Q: What does ML-r2SCAN give for PtEuKI4O15 in P-1?
A: The elastic modulus is 50 GPa.